# Properties predicted by machine learning for known or invented materials (not simulated directly)

- Ni3TeAsSeF3 (space group Pm): ML-r²SCAN resistivity times mean free path along best axis 19.3 ×10⁻¹⁶ Ω m²
- intermetallic Ho2Co2In (space group P4/mbm): ML-r²SCAN resistivity times mean free path along best axis 19.1 ×10⁻¹⁶ Ω m²
- intermetallic Ti4Mn3Cu (space group P4/mmm): ML-r²SCAN resistivity times mean free path along best axis 9.7 ×10⁻¹⁶ Ω m²
- InGaPd4 (space group Cmc21): ML-r²SCAN resistivity times mean free path along best axis 12.9 ×10⁻¹⁶ Ω m²
- intermetallic Sr8Al12Ga3Ni (space group P-3m1): ML-r²SCAN resistivity times mean free path along best axis 32.9 ×10⁻¹⁶ Ω m²
- YGa2Mg (space group P4/mmm): ML-r²SCAN resistivity times mean free path along best axis 12.8 ×10⁻¹⁶ Ω m²
- intermetallic LaAgAuCa2 (space group I-4m2): ML-r²SCAN resistivity times mean free path along best axis 16.1 ×10⁻¹⁶ Ω m²
- Mg3Ta10Fe3Ge8 (magnesium tantalum iron germanide) (space group Pnma): ML-r²SCAN resistivity times mean free path along best axis 28.2 ×10⁻¹⁶ Ω m²
- Y2ZrAl3P3 (yttrium zirconium aluminum phosphide) (space group Cmmm): ML-r²SCAN resistivity times mean free path along best axis 17.9 ×10⁻¹⁶ Ω m²
- LaGa2Fe2 (space group P-3m1): ML-r²SCAN resistivity times mean free path along best axis 19.9 ×10⁻¹⁶ Ω m²
- intermetallic BaRhGa3Sn (space group Pmma): ML-r²SCAN resistivity times mean free path along best axis 19.8 ×10⁻¹⁶ Ω m²
- intermetallic Ba2In5Ga3 (space group P-4m2): ML-r²SCAN resistivity times mean free path along best axis 23.2 ×10⁻¹⁶ Ω m²
- Y6Rh2Zn (space group Immm): ML-r²SCAN resistivity times mean free path along best axis 29.7 ×10⁻¹⁶ Ω m²
- CaSn2As2 (calcium tin arsenide) (space group R-3m): ML-r²SCAN resistivity times mean free path along best axis 182 ×10⁻¹⁶ Ω m²
- Sr2Rh4AuSb3 (strontium rhodium gold antimonide) (space group P-4m2): ML-r²SCAN resistivity times mean free path along best axis 15.0 ×10⁻¹⁶ Ω m²
- intermetallic Ca2PtAgZn6 (space group Immm): ML-r²SCAN resistivity times mean free path along best axis 13.1 ×10⁻¹⁶ Ω m²